ML estimates for real and hypothetical materials.

With ML-r2SCAN+rVV10 shifted to the HSE06 gap, we obtain for C15H15ClI4O4 in P-1 a direct optical absorption onset E_onset at 1 μm⁻¹ of 2.89 eV. Calculations on C10H6N2O4 in P-1 with ML-r2SCAN shifted to the HSE06 gap with spin–orbit coupling yield a direct optical absorption onset E_onset at 1 μm⁻¹ of 2.72 eV. Calculations on GdRbS2 in R-3m with ML-r2SCAN+rVV10 shifted to the HSE06 gap yield a direct optical absorption onset E_onset at 1 μm⁻¹ of 3.60 eV. With ML-r2SCAN+rVV10 shifted to the HSE06 gap, we obtain for Fe3H14F5N in P-1 a direct optical absorption onset E_onset at 1 μm⁻¹ of 4.06 eV. With ML-r2SCAN+rVV10 shifted to the HSE06 gap, we obtain for TiAcNaO4 in P21/m a direct optical absorption onset E_onset at 1 μm⁻¹ of 5.88 eV. With ML-r2SCAN shifted to the HSE06 gap, we obtain for La3B3As2O14 in R3m a direct optical absorption onset E_onset at 1 μm⁻¹ of 6.08 eV. With ML-r2SCAN+rVV10 shifted to the HSE06 gap, we obtain for C8H4SrO4 in P21/c a direct optical absorption onset E_onset at 1 μm⁻¹ of 4.34 eV. Calculations on ZnThPN in R-3m with ML-r2SCAN shifted to the HSE06 gap yield a direct optical absorption onset E_onset at 1 μm⁻¹ of 2.34 eV. Calculations on SmKAs2S7 in P21/c with ML-r2SCAN shifted to the HSE06 gap yield a direct optical absorption onset E_onset at 1 μm⁻¹ of 3.15 eV. Calculations on KAgPuSe3 in P21/m with ML-r2SCAN+rVV10 shifted to the HSE06 gap yield a direct optical absorption onset E_onset at 1 μm⁻¹ of 0.91 eV. With ML-r2SCAN+rVV10 shifted to the HSE06 gap, we obtain for Bi3InTe4 in P63mc a direct optical absorption onset E_onset at 1 μm⁻¹ of 0.59 eV. With ML-r2SCAN+rVV10 shifted to the HSE06 gap, we obtain for Bi3AsTe3S3 in R3m a direct optical absorption onset E_onset at 1 μm⁻¹ of 0.99 eV. Calculations on V8SrO18 in P2/c with ML-r2SCAN+U shifted to the HSE06 gap yield a direct optical absorption onset E_onset at 1 μm⁻¹ of 1.89 eV. Calculations on NdRbAgO3 in P21/m with ML-r2SCAN shifted to the HSE06 gap yield a direct optical absorption onset E_onset at 1 μm⁻¹ of 1.69 eV. Calculations on C10H14F2CoN2O2 in P-1 with ML-r2SCAN+rVV10 shifted to the HSE06 gap yield a direct optical absorption onset E_onset at 1 μm⁻¹ of 4.59 eV. Calculations on MgK2GeSe4 in I-42m with ML-r2SCAN+rVV10 shifted to the HSE06 gap yield a direct optical absorption onset E_onset at 1 μm⁻¹ of 3.42 eV.